# ML estimates for materials that may not exist

When V on Sc's site in Sc2W3O12 (Pbcn) is calculated with ML-DFT-HSE06 (remark: further charges may be stable), the ε(0/−) − Ev is 4.6 eV. We ran ML-DD-RSH-CAM on Nb on W's site in WOBr4 (I4) (remark: further charges may be stable) and found that its ε(0/−) − Ev is 1.0 eV. When Ag on Be's site in B3 BeTe is calculated with ML-r2SCAN with HSE06 band edges (remark: further charges may be stable), the ε(0/−) − Ev is 0.4 eV. When V on Pr's site in NaPrTe2 (Fd-3m) is calculated with ML-r2SCAN+rVV10 with HSE06 band edges (remark: further charges may be stable; 4f levels left out), the ε(0/−) − Ev is 0.8 eV.